These calculated values have been blurred a little, so none is exact.

Question: For a SrFI/BiTeCl heterobilayer, what is the conduction-band edge of SrFI above that of BiTeCl in approximate r²SCAN+rVV10 with HSE06 band edges? Answer: about 3.34 eV.
With exchange and correlation described by approximate r²SCAN+rVV10 with HSE06 band edges, the conduction-band edge of Te above that of Sr2GeSe4 for trigonal Te (10-10)/γ-Sr2GeSe4 (100) is about -1.5 eV.
We report the approximate HSE06 + SOC conduction-band edge of GaAs above that of AlAs for AlAs/GaAs on GaAs(001) as about -0.3 eV.
Applied to Sc replacing Al or Ga at the interface of Al0.25Ga0.75N grown on GaN(0001) (incorporated dose: 0.95x10^14 at/cm2), approximate DFT-r2SCAN gives the band offset shift (Al0.25Ga0.75N − GaN) as about 0.00 eV.
In the approximate DFT-HSE06 description of Na_i diffusion in wurtzite zinc monoxide (P6_3mc, charge state +1), the migration barrier in the (0 0 1) plane is about 0.9 eV.
For reference, the approximate DFT-HSE06 metastable E_c − ε(3−/2−) for N on O's site next to Ta on Hf's site in HfZrO4 (Pc, an ordered alloy) is about 0.10 eV.
The predicted ε(3−/2−) − E_v for Al on Zr's site next to Ta on Hf's site in HfZrO4 (Pc, an ordered alloy) (remark: some electrons of Al_Zr–Ta_Hf(-3) may be the host's own), using approximate PBE0, is about 5.18 eV.
Within the approximate r²SCAN (VASP, relaxed) approximation, the segregation energy relative to the bulk for P for Si in plane 5 (site 1, with 4 Si as neighbours) at a contact of amorphous Ti0.50Si0.50 on Si, sample 14 takes the value about -0.5 eV.
If you need the impurity segregation energy (interface minus bulk In0.5Al0.5As) for the fluorine interstitial at the interface between In0.5Al0.5As and the In0.5Ga0.5As(001) substrate (incorporated dose: 0.72x10^14 at/cm2), approximate DFT-r2SCAN gives -0.09 eV.
